ML-r²SCAN with hybrid band edges gives amorphous BN on 3C-SiC (remark: a learned potential made the glass; this method failed a lab check) a conduction band offset (CBO, BN relative to 3C-SiC) of 3.28 eV.

ML-HSE predicts that orthorhombic LaO$_{3}$Rh has a predicted band-gap energy of 2.13 eV.

ML-r²SCAN gives LaSi$_{2}$ in P4$_{3}$32, #212 (remark: without LO-TO splitting) a highest-frequency Γ mode without LO–TO splitting of 394 cm-1.

ML-r²SCAN+U predicts that CrO$_{11}$Si$_{4}$ in Pmc2$_{1}$, #26 has an electron effective mass of 21.4 m_e.

ML-r²SCAN+rVV10 gives the P6$_{3}$/mmc Ti(0001)/Fm-3m Cu(100) interface, coincidence cell 4 (remark: this method failed a lab check) an ideal work of separation (W$_{sep}$) of 4.17 J m⁻².

ML-r²SCAN+rVV10 predicts that GeSe$_{4}$Sm$_{2}$ in Fd-3m, #227 (at 300 K) has a monoisotopic lattice thermal conductivity of 1.31 W/m-K.

an ML model of a dielectric-dependent hybrid + spin-orbit coupling predicts that the β-Al$_{1.5}$In$_{0.25}$Ga$_{0.25}$O$_{3}$–β-Al$_{0.75}$Ga$_{1.25}$O$_{3}$ heterointerface, coherently strained to (010)-oriented β-Al$_{1.25}$In$_{0.25}$Ga$_{0.5}$O$_{3}$ (remark: this method failed a lab check) has an E$_{v}$(β-Al$_{1.5}$In$_{0.25}$Ga$_{0.25}$O$_{3}$) - E$_{v}$(β-Al$_{0.75}$Ga$_{1.25}$O$_{3}$) of -0.22 eV.

ML-HSE predicts that a missing W atom in Ba$_{3}$Hf$_{2}$O$_{18}$TiW$_{3}$ in P312, #149 (remark: further charges may be stable) has a charge-state transition level (+/0) referenced to the VBM of 1.69 eV.